{"compound": "potassium titanium telluride (KTi6Te8)", "space_group": "P-3, #147", "system": "(11-21) face", "method": "ML-r2SCAN+rVV10", "work function [eV]": 3.95}